Learned estimates of DFT results for materials that may not exist (not first-principles results):

Q: What does ML-DFT-r2SCAN give for the (010) surface of SrSO4 (space group P-1)?
A: The surface energy is 0.40 J/m2.

Q: What does an ML model of the study of adsorption in HSE06+D4 (starting from r2SCAN's structures) give for the (11-21) surface of Zr6RhTe2 (space group P-62m)?
A: The adsorption energy of S by HSE06+D4 is -3.88 eV.

Task: estimate the ML-DFT-r2SCAN result for SrIr2GaGe (space group P4/nmm).
Answer: estimated band gap 0.00 eV

Q: What does ML-DFT-r2SCAN give for Al5ZnV2 (space group #115)?
A: The bulk modulus is 125 GPa.

Task: estimate the ML-r2SCAN with HSE06 band edges result for Ti5Sn3 deposited on Si(111), with interfacial S (remark: this method failed a lab check).
Answer: electron barrier 0.37 eV

Q: What does ML-DFT-r2SCAN give for ZrZn3F10 (space group #63)?
A: The hole mass is 3.05 m_e.

Q: What does ML-r2SCAN+rVV10 give for BiRu4Hf3 (space group #229)?
A: The shear modulus is 84 GPa.

Task: estimate the ML-DFT-r2SCAN result for a (11-20) slab of TlIO3 (thallium iodate) (space group #160).
Answer: ionization energy 6.23 eV

Task: estimate the ML-r2SCAN+rVV10 with HSE06 band edges result for a P6_422 TaSi2(0001)/Ia-3 In2O3(110) Schottky contact (remark: this method failed a lab check).
Answer: electron barrier -0.35 eV

Q: What does ML-DFT-HSE06 give for In3Sb2P14Os5 (space group #142)?
A: The estimated band gap is 0.07 eV.

Q: What does ML-DFT-r2SCAN give for PrB2C2 (space group #127)?
A: The phonon-limited resistivity at 300 K is 15.9 μΩ cm.

Task: estimate the ML-DFT-PBEsol result for Y2Ga8PtRh (space group Pmma).
Answer: energy of formation -0.66 eV/atom

Task: estimate the ML-r2SCAN+rVV10 with HSE06 band edges result for Immm Li2PdO2(001) grown on Fd-3m C(110).
Answer: valence offset (film less substrate) 0.41 eV

Task: estimate the ML-DFT-r2SCAN result for the (0001) BiIr5As surface (space group #148).
Answer: surface energy 0.56 J/m2

Task: estimate the ML-r2SCAN+rVV10 with HSE06 band edges result for a Pm-3m NiAl(110)/P-4m2 AlGaAs2(001) [zincblende (100)] Schottky contact, lattice match 3 (remark: this method failed a lab check).
Answer: electron barrier 1.05 eV

Q: What does ML-RPBE give for the (001) Fe4Sr2Se3 surface (space group #64)?
A: The adsorption energy of H by RPBE is -0.34 eV.